Calculated results with some random noise added

Compound; Symmetry; System; Theory; Remark; Result
alpha-aluminum(III) oxide; -; pair made of Ge substituting for Al and Hf substituting for Al (Ge(Al)–Hf(Al)); approximate HSE06; "some electrons of Ge_Al–Hf_Al(-4) may be the host's own; Ge_Al–Hf_Al(-4) may not be converged; the host may rearrange around Ge_Al–Hf_Al(-4)"; transition level below conduction band (-2/-4) 0.05 eV
monoclinic zirconium(IV) oxide; -; pair made of Ca substituting for Zr and Ti substituting for Zr (Ca(Zr)–Ti(Zr)); approximate HSE06; "the host may rearrange around Ca_Zr–Ti_Zr(+1); a lower state of Ca_Zr–Ti_Zr(+1) may be missing; the host may rearrange around Ca_Zr–Ti_Zr(0)"; transition level below conduction band (+1/0) 4.43 eV
MgO; Fm-3m; Na on Mg's site next to Ti on Mg's site; approximate HSE06; -; transition level below conduction band (+1/0) 2.95 eV
cubic scandium sesquioxide; Ia-3, cubic; N substituting for O (N(O)); approximate HSE06; -; transition level below conduction band (+4/+2) 4.65 eV
cubic Y2O3; Ia-3; Ca on Y's site next to Ca on Y's site; approximate HSE06; the host may rearrange around Ca_Y–Ca_Y(+1); transition level below conduction band (+1/0) 5.15 eV
diamond cubic Si; Fd-3m; Sb on Si's site next to interstitial Cl; approximate HSE06; Sb_Si–Cl_i(+2) is lower with its parts further apart; transition level below conduction band (+2/0) -0.3 eV
ZrSiO4; I41/amd; Al on Si's site next to N on O's site; approximate HSE06; the host may rearrange around Al_Si–N_O(+2); transition level below conduction band (+2/-1) 4.04 eV
4H-carborundum; -; pair made of vanadium substituting for Si and a H interstitial defect; approximate HSE06; -; transition level below conduction band (+1/0) 2.46 eV
h-boron nitride; P6_3/mmc, hexagonal; pair made of Mg substituting for B and Si substituting for B (Mg(B)–Si(B)); approximate HSE06; "the host may rearrange around Mg_B–Si_B(-1); the host may rearrange around Mg_B–Si_B(-2)"; transition level below conduction band (-1/-2) 0.97 eV
rutile tin(IV) oxide; -; pair made of Sb substituting for Sn and a Sn-site vacancy (Sb(Sn)–V(Sn)); approximate HSE06; "Sb_Sn–v_Sn(+1) can rearrange into a lower defect; the host may rearrange around Sb_Sn–v_Sn(+1); the host may rearrange around Sb_Sn–v_Sn(0); Sb_Sn–v_Sn can rearrange into a lower defect"; transition level below conduction band (+1/0) 1.1 eV
HfO2; Pca21; Ta on Hf's site; approximate HSE06; "some electrons of Ta_Hf(-4) may be the host's own; some electrons of Ta_Hf(-5) may be the host's own; Ta_Hf(-5) may not be converged"; transition level below conduction band (-4/-5) 0.29 eV
HfZrO4; Pc; Sc on Hf's site next to interstitial H, an ordered alloy; approximate HSE06; -; transition level below conduction band (+1/0) 4.69 eV
beta-gallium sesquioxide; C2/m, monoclinic; pair made of In substituting for Ga and a Ga-site vacancy (In(Ga)–V(Ga)); approximate HSE06; In_Ga–v_Ga can rearrange into a lower defect; transition level below conduction band (0/-1) 2.69 eV
wurtzite aluminium nitride; P6_3mc, hexagonal; pair made of Ga substituting for Al and an Al-site vacancy (Ga(Al)–V(Al)); approximate HSE06; Ga_Al–v_Al can rearrange into a lower defect; transition level below conduction band (0/-1) 3.03 eV